ML-DFT (r2SCAN) predicts that rhombohedral Mg2MnTe6Au3 (R3m) has an elastic constant (C44) of 7.1 GPa.